Predictions of a model fitted to DFT for possibly hypothetical materials (not first-principles results)

Compound & Symmetry & System & Method & Remark & Result \\
\hline
Ta9O21(PO4) & I-4 & (120) surface, from the bulk band edges & ML-r2SCAN & - & valence band maximum below the vacuum level 8.43 eV \\
Na2Bi2HfSn2S10 & P21/c & - & ML-r2SCAN+rVV10, without spin-orbit coupling, averaged at 300 K, over all directions & - & mean hole effective mass mh* 1.33 m₀ \\
non-crystalline MgO–Al2O3–Nb2O5 (56.1 mol% MgO, 23 mol% Al2O3, 20.9 mol% Nb2O5) & - & - & ML-r2SCAN & a learned potential made the glass & εs 13.7 \\
Pt2Si (101)–Tl (0001) interface & - & - & ML-r2SCAN+rVV10 & this method failed a lab check & work of separation 1.70 J/m2 \\
4H-SiC with an a-MgSe overlayer & - & - & ML-r2SCAN with hybrid band edges & a learned potential made the glass; this method failed a lab check & conduction band offset (MgSe relative to 4H-SiC) 0.11 eV \\
Fd-3m Si (110)/F-43m BAs (110) interface & - & - & ML-r2SCAN+rVV10 with HSE06 band edges & - & valence band offset (Si relative to BAs) -0.25 eV \\
ZnLa2BaS5 & I4/mcm & promethium-for-zinc substitution (PmZn) & ML-r2SCAN with HSE06 band edges & further charges may be stable; 4f levels left out & trap level Et − Ev (0/+) 2.32 eV \\
Ni3Cu7 & Amm2 & (010) surface & ML-RPBE & - & adsorption energy of CO calculated with the RPBE functional -1.46 eV \\
β-AlIn0.25Ga0.75O3/β-AlGaO3, pseudomorphic on β-Al0.75Ga1.25O3(001) & - & - & an ML model of a dielectric-dependent hybrid + SOC & this method failed a lab check & conduction band offset (β-AlGaO3 relative to β-AlIn0.25Ga0.75O3) 0.44 eV \\
AgKO & I4/mmm & - & ML-r2SCAN and r2SCAN+rVV10 & - & static relative permittivity 5.85 \\
Cd(C2H6OS)2(SCSe)2 & P21/c & - & ML-r2SCAN+rVV10 & - & bulk modulus B0 13.5 GPa \\
Hg0.125Mg0.875Se0.25Te0.75/MgTe on CdTe(001) & - & - & ML-HSE06 + SOC & this method failed a lab check & conduction band offset (MgTe relative to Hg0.125Mg0.875Se0.25Te0.75) 0.70 eV \\